ML estimates for materials that may not exist:

Crystal  Space group  Case  Functional  Remark  Result
NaSbO3/CaSnO3 on BiScO3(001)  -  -  an ML model of a dielectric-dependent hybrid+SOC  this method failed a lab check  conduction band offset ΔEc (positive if lower in NaSbO₃) 1.65 eV
NaBiTi₂O₂F₈  C2  -  ML-r2SCAN meta-GGA  -  static dielectric constant κ 19.0
HfTi  P2₁2₁2  -  ML-r2SCAN meta-GGA  -  intrinsic resistivity at 300 K 94 μΩ cm
(100) Mn₅CP₂ surface  Pnma  -  ML-r2SCAN meta-GGA  -  electron work function 4.07 eV
HfAs2O7  Pa-3  -  ML-r2SCAN+U+rVV10  without LO-TO splitting  highest-frequency Γ mode without LO–TO splitting 1064 1/cm
antimony(011̄2)/1L-BiOI junction  -  -  ML-r2SCAN+rVV10 with HSE06 band edges  this method failed a lab check  n-type SBH -0.31 eV
(111) Ru₂TiGa surface  Fm3̄m  -  ML-r2SCAN meta-GGA  -  surface energy 2.68 J/m^2
In0.1875Ga0.8125Sb/In0.75Ga0.25As on InAs(001)  -  -  ML-HSE06+SOC  this method failed a lab check  conduction band offset ΔEc (positive if lower in In₀.₁₈₇₅Ga₀.₈₁₂₅Sb) -0.80 eV
Nb₃SiSe₆ (2L)  -  -  ML-r2SCAN+rVV10  this method failed a lab check  work of adhesion 0.360 J/m^2
Ge₄₃Sb₈Te₄₀S₉ glass  -  -  ML-r2SCAN+rVV10  a learned potential made the glass  energy of formation ΔEf 0.03 eV/atom
Zr₂Al₄Ni₂MoO₁₅  Cmcm  V_{O} center, in the growth that favours it most  ML-r2SCAN with HSE06 band edges  further charges may be stable  formation energy (EF = Eg/2) 0.54 eV
CoZrF₆  R3̄  -  ML-r2SCAN+U  -  shear modulus 19.1 GPa